ML estimates for possibly hypothetical materials (not calculations).

Compound; Symmetry; Case; Theory; Remark; Result
a-SiBOxNy (Si:B = 86:14, O:N = 93:7); -; -; ML-r2SCAN+rVV10; a learned potential made the glass; Young's modulus of elasticity 68 GPa
Ba4BiW3O12; No. 229; -; ML-DFT-r2SCAN; -; enthalpy of formation -2.5 eV/atom
Cs2Al(NO3)5; No. 152; -; ML-DFT-r2SCAN; -; average lattice thermal conductivity κL at 300 K without isotope scattering (Boltzmann transport equation, r2SCAN) 0.6 W/(m·K)
YIn3 on Ge(001); -; -; ML-DFT-r2SCAN; -; interfacial energy 0.4 J/m^2
Ag7TaS6; Pc; Mo on Ta's site; ML-DD-RSH-CAM; further charges may be stable; charge-state transition level (1-/0) referenced to the VBM 1.5 eV
MoIr2Ge2Si; Pmc21; -; ML-DFT-r2SCAN; -; enthalpy of formation -0.4 eV/atom
BaSnGe2O7; No. 5; -; ML-DFT-r2SCAN; -; ε(0) 10
amorphous Sn81Ta19 oxynitride with 26% N; -; -; ML-DFT-r2SCAN; a learned potential made the glass; per-atom formation energy -1.5 eV/atom